Learned estimates of DFT results for known or invented materials (not calculations)

1. amorphous Hf0.34Se0.66: ML-r2SCAN+rVV10 (remark: a learned potential made the glass) formation energy per atom -1.4 eV/atom
2. amorphous Sb0.66Se0.34: ML-r2SCAN+rVV10 (remark: a learned potential made the glass) formation energy per atom 0.0 eV/atom
3. amorphous In0.56Sn0.25Ge0.19O1.72: ML-r2SCAN+rVV10 (remark: a learned potential made the glass) formation energy per atom -1.8 eV/atom
4. amorphous AlTiSiOxNy (Al:Ti:Si = 52:33:15, O:N = 50:50): ML-r2SCAN+rVV10 (remark: a learned potential made the glass) formation energy per atom -2.2 eV/atom